All results below come from a machine-learned surrogate that estimates what the named method would give; none is a calculation or measurement. Some random noise has been added.

We report the surrogate r2SCAN bulk-to-interface segregation energy for substitutional Be in the interfacial region of C49-TiSi2/Ge(110) (remark: an idealized interface) as about -0.99 eV.
Note on Sb on a host lattice site sitting between the Er3Si5 film and the Ge(001) surface (remark: an idealized interface): energy of segregation (dopant at the optimal interface site minus dopant in the semiconductor) with surrogate r2SCAN is -1.5 eV.
For a system consisting of an extra Au atom between lattice sites at the junction of HfSi and SiGe(001) (remark: an idealized interface), the surrogate r2SCAN segregation energy (final minus initial energy as the dopant leaves the semiconductor interior for the best interface site) is -2.7 eV.
Estimated interfacial segregation energy (energy at the preferred interface site, taking the semiconductor interior as zero) for W at an interstitial site at the Sb/Ge(001) interface (remark: an idealized interface) (surrogate r2SCAN): -1.9 eV.
Q: What is the surrogate r2SCAN interface segregation energy (referenced to the dopant inside the semiconductor, negative if the best interface site attracts it) for the N_Si substitutional defect at the boundary between Si(001) and a film of amorphous Al2Hf2O7 (remark: an idealized interface; a learned potential made the glass)? A: about -1.8 eV.
We consider an interface between BaSi and Si(001) containing the Na interstitial (remark: an idealized interface), for which the surrogate r2SCAN interface segregation energy (referenced to the dopant inside the semiconductor, negative if the best interface site attracts it) is about -1.7 eV.
The dopant segregation energy (best interface site relative to the semiconductor interior, negative if the interface is preferred) that surrogate r2SCAN assigns to a single vanadium interstitial at the buried interface of PtAl2-covered Si(110) (remark: an idealized interface) is about -2.3 eV.
The entry for Ta at an interstitial site where Ga (α-gallium) meets SiGe(001) (remark: an idealized interface) records the surrogate r2SCAN dopant segregation energy (positive if the dopant prefers the semiconductor interior to every interface site) as -2.0 eV.
Estimated segregation energy for substitutional Se on the Si site at the SiGe(001) face beneath a layer of amorphous Al0.6Hf0.4O1.7 (remark: an idealized interface; a learned potential made the glass) (surrogate r2SCAN): -1.47 eV.
In this work, the dopant segregation energy (positive if the dopant prefers the semiconductor interior to every interface site) for the TaSn2/Si(001) heterointerface hosting Ag at an interstitial site (remark: an idealized interface) at the surrogate r2SCAN level is -3.0 eV.
Question: For the W interstitial at the Y3Si5 (AlB2 type with ordered vacancies)/SiGe(110) interface (remark: an idealized interface), what is the segregation energy (minimum dopant energy over interface sites minus its energy within the semiconductor) in surrogate r2SCAN? Answer: about -1.89 eV.
Property: interface segregation energy; system: an interstitial Ta atom at the boundary between Ge(001) and a film of amorphous AlLaO3 (remark: an idealized interface; a learned potential made the glass); surrogate r2SCAN value: about -5.1 eV.
In surrogate r2SCAN, the best-site segregation energy (interface minus semiconductor interior) associated with As on a host lattice site at the amorphous ScTaO4/Si(001) interface (remark: an idealized interface; a learned potential made the glass) is -0.36 eV.
Checked the surrogate r2SCAN segregation energy per atom (most stable interface position minus a position inside the semiconductor) for substitutional S placed at the amorphous AlLaO3-on-Ge(001) interface (remark: an idealized interface; a learned potential made the glass) and got -1.8 eV.
